Estimates from a network trained on simulations for materials that may not exist (not calculations):

When CoAl(110) on Ta2O5(110) (B-type pentoxide structure) is calculated with ML-r2SCAN+rVV10 with HSE06 band edges, the electron barrier is 1.48 eV.
When Cs2BeSnTe4 [C2/c, no. 15] is calculated with ML-HSE06 hybrid DFT, the estimated band gap is 1.25 eV.
We ran ML-r2SCAN+rVV10 on amorphous As77B23 oxide (remark: a learned potential made the glass) and found that its Young's modulus is 41.8 GPa.
We ran ML-r2SCAN+U on Li2UI5 [Pnma] and found that its formation energy is -1.36 eV per atom.
We ran ML-r2SCAN+rVV10 on bcc Ta (110) grown on cubic MnS (100) (remark: this method failed a lab check) and found that its work of separation is 2.43 J/m².
We ran ML-r2SCAN+U on Sr2MnTiO5 [Ima2, no. 46] and found that its electron effective mass is 1.02 electron masses.
When CeNAt [Pmmn, no. 59] is calculated with ML-r2SCAN+rVV10, the hole mass is 0.92 m_e.
We ran ML-r2SCAN+rVV10 on GeCuS2 [Pnma] (remark: without LO-TO splitting) and found that its highest zone-center phonon is 401 cm⁻¹.
We ran ML-r2SCAN+rVV10 on the CsRbPtGe2 (102) surface [Pmma, no. 51] and found that its work function is 2.06 eV.
We ran ML-r2SCAN+rVV10 on C3H7MnI2NO2 [Pna21, no. 33] and found that its electron effective mass is 10.8 electron masses.
When amorphous arsenic-selenium (12 at.% As and 88 at.% Se) is calculated with ML-r2SCAN+rVV10 (remark: a learned potential made the glass), the Young's modulus is 12.1 GPa.
We ran ML-r2SCAN meta-GGA on Zr3TiPd2 [P4/mbm] and found that its shear modulus is 37.7 GPa.
We ran ML-HSE06 hybrid DFT on a H interstitial in ordered Zr0.5Ti0.5O2 [P2/c, no. 13] (remark: further charges may be stable) and found that its transition level above valence band (+1/0) is 3.97 eV.
When substitutional Zn on the Cu site in Ba6Cu2SiHgS13 [P-1, no. 2] is calculated with ML-r2SCAN with HSE06 band edges (remark: further charges may be stable), the transition level above valence band (+1/0) is 1.57 eV.
When MgZnPN3 [Cc, no. 9] is calculated with ML-r2SCAN meta-GGA, the estimated band gap is 3.84 eV.
We ran ML-r2SCAN meta-GGA on the Ga7Ge2 (10-1) surface [P2/m, no. 10] and found that its surface energy is 0.50 J/m².
We ran ML-r2SCAN meta-GGA on the ordered Hf0.2Zr0.8N (110) surface [I4/m, no. 87] and found that its work function is 2.34 eV.
We ran ML-r2SCAN, quasi-harmonic to first order on Cd3ZnS4 [I-42m] and found that its mean linear thermal expansion at 300 K by r2SCAN is 5.2 10⁻⁶/K.
When a TaN (100) contact to ML MoSe2 is calculated with ML-r2SCAN+rVV10, the unrelaxed work of separation is 1.36 J/m².
When Ca3Y2Te3Se2 [R3m, no. 160] is calculated with ML-r2SCAN meta-GGA, the bulk modulus is 53 GPa.
We ran ML-HSE06 hybrid DFT on Tm on Ca's site in CaSb2O6 [P-31m] (remark: further charges may be stable; 4f levels left out) and found that its transition level above valence band (+1/0) is 4.71 eV.
We ran ML-r2SCAN+rVV10 with HSE06 band edges on the rock-salt InTe (110)/tetragonal AcOCl (001) interface (remark: this method failed a lab check) and found that its electron barrier is 2.42 eV.
We ran ML-r2SCAN meta-GGA on SmCoSi3 [I4mm, no. 107] and found that its formation energy is -0.65 eV per atom.
When Cs4Na2Ti2Hg2S9 [Fddd, no. 70] is calculated with ML-r2SCAN+rVV10, the electron effective mass is 2.73 electron masses.
When MnTeO2 [R-3m, no. 166] is calculated with ML-r2SCAN+U, the mean linear thermal expansion at 300 K is 13.6 ppm/K.
We ran ML-r2SCAN+rVV10 on Cl and I on each other's sites in Rb4ICl3 [Cmmm] (charge: 0) and found that its energy to exchange two nearby atoms is -0.14 eV.
When the Rb3Nb2AsSe11 (010) surface [Cc, no. 9] is calculated with ML-r2SCAN+rVV10, the ionization energy is 4.55 eV.
We ran ML-r2SCAN with HSE06 band edges on substitutional Ge on the Sb site in K2AgSb [Cmcm, no. 63] (remark: further charges may be stable) and found that its transition level above valence band (0/-1) is 1.07 eV.
We ran ML-r2SCAN and r2SCAN+rVV10 on TlYS2 [P-1, no. 2] and found that its static dielectric constant is 22.8.
We ran ML-r2SCAN meta-GGA on gadolinium fluorosulfide (GdSF) [P63mc, no. 186] and found that its electronic permittivity by r2SCAN is 4.79.
We ran ML-r2SCAN meta-GGA on Fe3ZnC [R-3m] (remark: without LO-TO splitting) and found that its highest zone-center phonon is 731 cm⁻¹.
When Ca2HfMn4Cu3Ir4 [P-1] is calculated with ML-r2SCAN meta-GGA, the plasma frequency is 2.10 eV.